ML-r2SCAN gives the (100) facet of rock-salt CaPo an IP of 4.68 eV.
ML-r2SCAN gives hexagonal Zr<sub>5</sub>AlSb<sub>3</sub> (P6<sub>3</sub>/mcm, No. 193) a formation energy from the elements of -0.81 eV atom⁻¹.
ML-r2SCAN and r2SCAN+rVV10 gives tetragonal NaGaS<sub>2</sub> (I-42d, No. 122) a static relative permittivity of 7.8.
ML-HSE06 on a learned potential's paths gives S hopping between interstitial positions in orthorhombic Hg<sub>3</sub>BeS<sub>4</sub> (Pmn2<sub>1</sub>, No. 31) (path: the easiest) a migration energy ΔE<sub>m</sub> of 0.42 eV.
ML-r2SCAN predicts that the (021) facet of orthorhombic La<sub>3</sub>YBi<sub>5</sub> (Pban, No. 50) has a r²SCAN adsorption energy of H of -0.24 eV.
an ML model of the study of a defect (r2SCAN, against HSE06's band edges) gives interstitial H in MgZnO2 (I41/amd) (remark: further charges may be stable) a formation energy of the defect with the Fermi level at mid-gap, under growth conditions that favour it of 1.53 eV.
ML-HSE06 with spin–orbit coupling predicts that a Sn<sub>0.15625</sub>Ge<sub>0.84375</sub>/Si<sub>0.25</sub>Ge<sub>0.75</sub> heterostructure grown on Si(001) (remark: this method failed a lab check) has a valence-band edge of the first layer above that of the second layer of 0.47 eV.
ML-r2SCAN gives the (10-11) facet of hexagonal ZnNi<sub>5</sub> (P6/mmm, No. 191) a surface formation energy of 2.12 J m-2.